Estimates, from a fitted model

For each compound: ML-estimated lattice contribution to the thermal conductivity [W m⁻¹ K⁻¹]; ML-estimated volume per atom [Å³ per atom]; ML-estimated thermal conductivity λ [W/(m K)]; ML-estimated bulk modulus [GPa]; ML-estimated Young's modulus E [GPa]
Mg4GeSe6 is 2.02 23.9 1.46 42 57
AsAuSe is 1.39 22.6 1.56 38 49.4
Ba0.92Fe3.3Mn0.7Sb12.04 is 1.56 23.4 1.55 80 117
Ba0.95Sr0.05P3 is 1.48 24.9 1.68 40 60
Rb2HgGeTe4 is 0.366 35.3 0.488 17 21.0
Ca3AlSb3 is 1.44 29.6 1.52 41 60
Co6CaAs4 (space group P-6m2) is 4.54 13.76 4.34 150 184
ZnTe2As2 is 1.23 26.5 1.24 35 48.7
OsSi3 is 10.7 13.79 21.4 190 267
InCa3Sb3 is 1.11 30.3 1.32 39 56
Cd2Tb3Sb6 is 1.43 26.8 10.4 63 74
GeSbTe3 is 0.75 31.3 0.69 35 39.0
Bi2FeTe is 1.33 27.3 3.00 39 44.2
Pt0.99Rh0.01Si2 (space group Pa-3) is 15.8 15.38 23.0 180 176
Cs2SrSiSe4 is 0.51 34.5 0.59 19 21.9
Cu0.46Ag0.54InTe2 is 1.96 31.2 1.81 38 44.6
Nd3P is 2.34 28.1 4.97 51 69
Ta0.81Co0.9Cd0.1Sb is 3.00 17.77 4.12 150 190
SnInMg3 is 2.88 25.0 10.7 42 66
indium(II) oxide is 17.1 17.51 21.2 90 77
CuGeSO is 3.36 17.40 3.11 45 66
AsCeO is 4.59 19.14 2.55 100 114
Ta0.81CoSb0.9Bi0.1 is 2.79 17.81 3.80 150 187
Ag2BaSe2 is 0.81 25.9 0.64 47 47.5
RuGe0.19Sb2Zr0.81 is 2.20 20.6 5.8 130 152
Ca0.7Mn0.3Se is 3.46 25.2 2.55 52 69
FeP6Pt is 20.6 15.38 14.3 160 253
GeBi3SbS7 is 0.71 24.4 0.66 38 48.8
AuBaN is 2.25 23.2 2.17 59 59
Cs0.96Rb0.04MnP is 2.58 27.4 3.44 24 41.8
K0.96Rb0.04YS2 is 3.69 25.7 3.86 47 73
TaCuS2 is 3.60 16.61 6.8 110 125